ML-HSE06 on a learned potential's paths gives migration of the Zn vacancy in Zn$_{8}$Cd$_{4}$Se$_{9}$S$_{3}$ (C2/c) (ion charge: 1, path: the easiest) a barrier height for migration of 1.17 eV.